formula, theory, remark, electron barrier height [eV]
CrPt₃ on O-terminated diamond (001), ML-r2SCAN with HSE06 band edges, this method failed a lab check, 3.1
Ni₂In₃ on H-terminated diamond (001), ML-r2SCAN with HSE06 band edges, this method failed a lab check, 4.9
C49-TiSi2 on SiGe(001), ML-r2SCAN with HSE06 band edges, this method failed a lab check, 0.6
VRh on ZnO (0001), ML-r2SCAN with HSE06 band edges, this method failed a lab check, -0.5
La2Sn5 on AlAs(001), ML-r2SCAN with HSE06 band edges, this method failed a lab check, 0.6
V₃Rh on InGaAs₂ (001), ML-r2SCAN with HSE06 band edges, this method failed a lab check, 0.0
BeCu on SiGe (110), ML-r2SCAN with HSE06 band edges, this method failed a lab check, 0.7
RhO₂ on InAlAs₂ (001), ML-r2SCAN with HSE06 band edges, this method failed a lab check, 1.1
HfGe on ZnTe (001), ML-r2SCAN with HSE06 band edges, this method failed a lab check, 1.1
Hf₅Sn₃ on AlGaN₂ (0001), ML-r2SCAN with HSE06 band edges, this method failed a lab check, 1.0
Mo on H-terminated diamond (110), ML-r2SCAN with HSE06 band edges, this method failed a lab check, 4.8
ScNi₂ on Ge (001), ML-r2SCAN with HSE06 band edges, this method failed a lab check, 0.3